# Surrogate-model predictions for known or invented materials

Compound  Theory  Remark  Electron barrier from the first layer into the second [eV]
AlAs/ZnSe, pseudomorphic on Zn0.3125Mg0.6875S(001)  ML-HSE06+SOC  this method failed a lab check  0.0
Mg0.3125Cd0.125Zn0.5625O/ZnO on ZnO(0001)  ML-HSE06+SOC  this method failed a lab check  -0.1
In0.5625Ga0.4375As0.9375P0.0625/AlP1−xSbx (x = 0.5625), pseudomorphic on GaSb(001)  ML-HSE06+SOC  this method failed a lab check  0.8
Al0.4375Ga0.5625As0.9375Sb0.0625/AlAs, pseudomorphic on InP(001)  ML-HSE06+SOC  this method failed a lab check  0.0
Zn0.5625Cd0.4375Se/Zn0.125Cd0.875Se0.25Te0.75 on Zn0.5Cd0.5Te(001)  ML-HSE06+SOC  this method failed a lab check  0.3
InxGa1−xAs (x = 0.6875)/InxGa1−xP (x = 0.8125), pseudomorphic on GaAs(001)  ML-HSE06+SOC  this method failed a lab check  0.4
In0.4375Al0.4375Ga0.125As/In0.1875Ga0.8125As0.625P0.375, pseudomorphic on InP(110)  ML-HSE06+SOC  this method failed a lab check  -0.3
CdTe/GaAs1−xSbx (x = 0.875), pseudomorphic on InP(110)  ML-HSE06+SOC  this method failed a lab check  0.2
InP/In0.6875Al0.3125As on InAs(001)  ML-HSE06+SOC  this method failed a lab check  -0.1
Al0.25Ga0.75As0.25Sb0.75/In0.25Al0.75As0.375Sb0.625, pseudomorphic on AlSb(001)  ML-HSE06+SOC  this method failed a lab check  0.4
GaAs/In0.5Ga0.5As on AlAs0.66Sb0.34(110)  ML-HSE06+SOC  this method failed a lab check  -0.1
In0.4375Ga0.5625P0.4375Sb0.5625/InxGa1−xAs (x = 0.5625), pseudomorphic on InAs0.4375P0.5625(110)  ML-HSE06+SOC  this method failed a lab check  -0.6
Si0.0625Ge0.84375Sn0.09375/Si0.625Ge0.34375Sn0.03125, pseudomorphic on Si(001)  ML-HSE06+SOC  this method failed a lab check  -0.2
Cd0.4375Mg0.5625S0.5Se0.5/Ge, pseudomorphic on InP(001)  ML-HSE06+SOC  this method failed a lab check  -0.3
CdS/AlxGa1−xAs (x = 0.8125), pseudomorphic on AlAs(001)  ML-HSE06+SOC  this method failed a lab check  1.0
AlxGa1−xN (x = 0.5625)/Mg0.1875Cd0.0625Zn0.75O, pseudomorphic on InN(0001)  ML-HSE06+SOC  this method failed a lab check  -0.6
AlAs1−xSbx (x = 0.8125)/InxAl1−xAs (x = 0.3125), pseudomorphic on InP(001)  ML-HSE06+SOC  this method failed a lab check  -0.1
Cd0.0625Mg0.9375Se0.5Te0.5/InAs0.375P0.5Sb0.125, pseudomorphic on GaSb(001)  ML-HSE06+SOC  this method failed a lab check  -1.3
In0.625Al0.375As0.75Sb0.25/InAs, pseudomorphic on GaSb(001)  ML-HSE06+SOC  this method failed a lab check  -0.5
HgTe/CdSe0.1875Te0.8125 on CdTe(001)  ML-HSE06+SOC  this method failed a lab check  0.8
Ge/Si1−xGex (x = 0.875), pseudomorphic on GaP(110)  ML-HSE06+SOC  this method failed a lab check  0.0
AlxGa1−xN (x = 0.6875)/InxAl1−xN (x = 0.125), pseudomorphic on AlN(0001)  ML-HSE06+SOC  this method failed a lab check  -0.3
ZnxCd1−xSe (x = 0.8125)/GaP, pseudomorphic on GaAs(001)  ML-HSE06+SOC  this method failed a lab check  0.1
GaAs/In0.375Al0.625As0.5P0.5, pseudomorphic on GaAs(001)  ML-HSE06+SOC  this method failed a lab check  0.2